Rough figures, taken from calculations and perturbed at random

[approximate HSE06] hafnon (HfSiO₄), N–N defect pair (N_O–N_O) (remark: the host may rearrange around N_O–N_O(+3)): E_b for (N_O–N_O)⁺³ formed from N_O⁺¹ + N_O⁺² (positive if bound) = 3.88 eV
[approximate HSE06] corundum (Al₂O₃), Ca–vacancy defect pair (Ca_Al–Vac_O) (remark: at or just beyond a band edge in HSE06): ε(−1/−2) − E_v = 7.54 eV
[approximate HSE06] cubic Sc2O3 [Ia-3], N on O's site next to a vacancy of O: E_b for (N_O–Vac_O)⁺⁴ formed from N_O⁺² + Vac_O⁺² (positive if bound) = -0.24 eV
[approximate HSE06] 4H-SiC, F–Mg defect pair (F_C–Mg_Si) (remark: at or just beyond a band edge in HSE06): ε(+2/+1) − E_v = -0.16 eV
[approximate r2SCAN] hexagonal gallium nitride GaN [P6₃mc], vacancy-assisted diffusion of substitutional Y on Ga sites, wurtzite, triply negative: migration energy barrier E_m parallel to the (0 0 1) plane = 2.24 eV
[approximate HSE06] monoclinic HfO₂ [P2₁/c], In–Si defect pair (In_Hf–Si_Hf) (remark: the host may rearrange around In_Hf–Si_Hf(+1)): E_b for (In_Hf–Si_Hf)⁺¹ formed from In_Hf⁰ + Si_Hf⁺¹ (positive if bound) = 0.66 eV
[approximate HSE06] beta-Si3N4 [P63/m], P on Si's site (remark: some electrons of P_Si(-3) may be the host's own): ε(−1/−3) − E_v = 4.47 eV
[approximate HSE06] baddeleyite (ZrO₂), Nb–vacancy defect pair (Nb_Zr–Vac_O): E_c − ε(+1/0) = 1.37 eV
[approximate HSE06] Si-I, P–O defect pair (P_Si–Oᵢ): E_b for E_F = E_v + E_g/2 (positive if bound) = -0.13 eV
[approximate r2SCAN] cubic BAs [F-43m], Al interstitial migration, zinc-blende, triply positive: three-dimensional migration energy = 2.13 eV
[approximate HSE06] cubic aluminum arsenide AlAs [F-43m], vacancy-assisted diffusion of substitutional B on Al sites, zinc-blende, triply negative (remark: The lowest form's or the saddle's largest moves, in the smaller cell and then in HSE06, add up to over 0.8 Å, so HSE06's value is less sure): three-dimensional migration energy = 2.51 eV
[approximate r2SCAN] tetragonal tin oxide SnO [P4/nmm], Na interstitial migration, tetragonal, singly positive: migration energy barrier E_m parallel to the (0 0 1) plane = 0.93 eV
[approximate HSE06] rhombohedral AlLaO₃ [R-3c], F–Si defect pair (F_O–Si_Al) (remark: at or just beyond a band edge in HSE06): ε(+2/0) − E_v = 5.22 eV